Surrogate-model predictions

We ran ML-predicted HSE06 on F on C's site next to O on C's site in 4H-SiC (remark: shallow levels aren't counted) and found that its thermodynamic +1/0 level above the valence band is 2.64 eV.